compound, symmetry, functional, remark, result
CdMg4S5(11-22), P3m1, ML-r2SCAN+rVV10, -, surface energy 0.8 J/m²
"SiGe (46.875% Ge)/SiGe (25% Ge) interface, coherently strained to (001)-oriented Si0.25Ge0.75", -, ML-HSE06 + SOC, this method failed a lab check, band offset VBM(Si0.53125Ge0.46875) − VBM(Si0.75Ge0.25) 0.1 eV